Output of a DFT surrogate for known or invented materials (not simulated directly)

We ran ML-r²SCAN on crystalline MoTaN2 on top of a-SiO2 (remark: a learned potential made the glass; this method failed a lab check) and found that its effective work function (EWF) is 4.7 eV.
We ran ML-r2SCAN+rVV10 on monolayer BiOCl on NiAl(110) and found that its ideal work of separation (unrelaxed) is 0.3 J/m^2.
When Ru3Pb2W3 in Im-3m, No. 229 is calculated with ML-HSE06, the estimated electronic band gap is 0.0 eV.
When Cmcm BaPdS2(110) on Cmc21 Y3GaO6(110) is calculated with ML-r2SCAN+rVV10 with HSE06 band edges, the valence band offset Ev(film) − Ev(substrate) is 2.1 eV.
We ran ML-r2SCAN+rVV10 on ZnGa2O4 (111) on top of Ba5Ta4O15 (0001), fit 2 (remark: this method failed a lab check) and found that its ideal work of separation (W_sep) is 2.2 J/m^2.
We ran ML-r²SCAN on the neutral Pd vacancy (V(Pd)) in Pr2PdAg in P4/mmm, No. 123 (Pd-rich) and found that its formation energy E_f is 1.8 eV.
We ran ML-r²SCAN on Sr13Ca4Al2Ag4 in I4/mmm and found that its estimated electronic band gap is 0.0 eV.
When a Sn-on-Te substitution (Sn(Te)) in Cd6Hg3Ge6Te6S13 in P-1, No. 2 is calculated with ML-r2SCAN+rVV10 with HSE06 band edges (remark: further charges may be stable), the acceptor ionization energy (−/0) is 1.0 eV.
When Hg24Te21SO2(110) surface in Aem2, No. 39 is calculated with ML-r2SCAN+rVV10, the surface energy σ is 0.3 J/m^2.
When Rb3Ba2RaAs3 in Pmm2, No. 25 is calculated with ML-r²SCAN, the static dielectric constant κ is 18.
We ran ML-r²SCAN on a solid solution of zirconium in ruthenium at a temperature of 550 K and found that its Gibbs energy of GB segregation is -0.6 eV.
We ran ML-HSE06 on La4GePTe2 in P2/m, No. 10 and found that its estimated electronic band gap is 0.0 eV.
When CaSe (100)/SiO2 (100) [I-42d] is calculated with ML-r2SCAN+rVV10 with HSE06 band edges, the valence band offset Ev(film) − Ev(substrate) is 3.4 eV.
When Na2EuIO6 in Fm-3m, No. 225 is calculated with ML-r²SCAN, the mh* is 3 mₑ.
When I41/amd Sn(110) on P4/mmm K2PdCl4(201) is calculated with ML-r2SCAN+rVV10 with HSE06 band edges (remark: this method failed a lab check), the Schottky barrier height for electrons is 0.7 eV.
We ran ML-r²SCAN on Gd7AlSi6O24 in R3 and found that its elastic shear modulus is 58 GPa.
We ran ML-HSE06+SOC on the GaAs/AlAs0.4375Sb0.5625 heterojunction (substrate: In0.625Al0.375As(001)) (remark: this method failed a lab check) and found that its valence band offset Ev(first layer) − Ev(second layer) is 0.2 eV.
We ran ML-r2SCAN+rVV10 on Si8H7FO2 in P21/c, No. 14 and found that its formation energy from the elements is -0.6 eV per atom.
We ran ML-r2SCAN+rVV10 with HSE06 band edges on monolayer BiOCl on RhTe2 (remark: this method failed a lab check) and found that its Schottky barrier height for electrons is 0.4 eV.
When Co2Te7Mo7Pb in P42/mcm, No. 132 is calculated with ML-PBEsol+SOC, the electron-phonon resistivity at 300 K is 162 μΩ-cm.
When a-S-Sb-Ge-Ga (20 at.% Sb, 19 at.% Ge and 16 at.% Ga, balance S) is calculated with an ML model of a learned potential, the mass per unit volume is 4.2 g/cm³.
When a RuAl (110) coating on ZrSi2 (001) (C49 type) is calculated with ML-r2SCAN+rVV10 (remark: this method failed a lab check), the separation work is 3.8 J/m^2.
We ran ML-r²SCAN on RhIn on GaN(10-10) and found that its areal energy density of the interface is 1.6 J/m^2.
We ran ML-r2SCAN+rVV10 on a-Ge-Sb-Se-Zr (24 at.% Sb, 23 at.% Se and 21 at.% Zr, balance Ge) (remark: a learned potential made the glass) and found that its Young's modulus of elasticity is 54 GPa.